Machine-learning estimates, not calculations

Crystal	Space group	System	Method	Remark	Result
monoclinic HfO<sub>2</sub>	-	pair made of substitutional boron on the hafnium site and substitutional tungsten on the hafnium site (B<sub>Hf</sub>–W<sub>Hf</sub>)	ML-estimated HSE06 hybrid DFT	shallow levels aren't counted	(0/+1) CTL above the VBM 3.23 eV
rutile GeO2	P42/mnm	W on Ge's site next to a vacancy of O	ML-predicted HSE06 hybrid DFT	shallow levels aren't counted	(+1/+2) CTL above the VBM 2.47 eV
wurtzite GaN	-	pair made of substitutional calcium on the gallium site and substitutional zirconium on the gallium site (Ca<sub>Ga</sub>–Zr<sub>Ga</sub>)	estimated HSE06 hybrid DFT	shallow levels aren't counted	(0/+1) CTL above the VBM 0.15 eV
beta-Si<sub>3</sub>N<sub>4</sub>	-	pair made of substitutional beryllium on the silicon site and substitutional potassium on the silicon site (Be<sub>Si</sub>–K<sub>Si</sub>)	surrogate HSE06 hybrid DFT	shallow levels aren't counted	(-4/-3) CTL above the VBM 3.37 eV
anatase (TiO<sub>2</sub>)	-	pair made of substitutional yttrium on the titanium site and substitutional zirconium on the titanium site (Y<sub>Ti</sub>–Zr<sub>Ti</sub>)	ML-estimated HSE06 hybrid DFT	shallow levels aren't counted	(0/+1) CTL above the VBM 0.89 eV
monoclinic ZrO<sub>2</sub>	P2<sub>1</sub>/c	pair made of substitutional germanium on the zirconium site and nitrogen in an interstitial position (Ge<sub>Zr</sub>–N<sub>i</sub>)	ML-predicted HSE06 hybrid DFT	shallow levels aren't counted	(+2/+3) CTL above the VBM 1.36 eV
α-Al2O3	R-3c	Sn on Al's site next to Ti on Al's site	estimated HSE06 hybrid DFT	shallow levels aren't counted	(+1/+2) CTL above the VBM 3.58 eV
4H-SiC	-	pair made of substitutional boron on the carbon site and substitutional magnesium on the silicon site (B<sub>C</sub>–Mg<sub>Si</sub>)	ML-estimated HSE06 hybrid DFT	shallow levels aren't counted	(-2/-1) CTL above the VBM 1.76 eV
hexagonal BN	-	pair made of chlorine in an interstitial position and oxygen in an interstitial position (Cl<sub>i</sub>–O<sub>i</sub>)	ML-predicted HSE06 hybrid DFT	shallow levels aren't counted	(-1/+1) CTL above the VBM 2.02 eV
zinc-blende GaAs	-	pair made of substitutional niobium on the gallium site and substitutional silicon on the arsenic site (Nb<sub>Ga</sub>–Si<sub>As</sub>)	estimated HSE06 hybrid DFT	shallow levels aren't counted	(-1/0) CTL above the VBM 1.12 eV
Si<sub>2</sub>N<sub>2</sub>O	Cmc2<sub>1</sub>	pair made of substitutional cadmium on the silicon site and substitutional copper on the silicon site (Cd<sub>Si</sub>–Cu<sub>Si</sub>)	estimated HSE06 hybrid DFT	shallow levels aren't counted	(-2/-1) CTL above the VBM 1.88 eV
hafnium zirconium oxide (HfZrO<sub>4</sub>)	Pc	pair made of substitutional gallium on the hafnium site and substitutional sulfur on the oxygen site (Ga<sub>Hf</sub>–S<sub>O</sub>), long-range-ordered alloy	surrogate HSE06 hybrid DFT	shallow levels aren't counted	(+1/+3) CTL above the VBM 2.04 eV
cubic diamond (C)	-	pair made of a monovacancy and copper in an interstitial position (Vac<sub>C</sub>–Cu<sub>i</sub>)	surrogate HSE06 hybrid DFT	shallow levels aren't counted	(-2/-1) CTL above the VBM 4.71 eV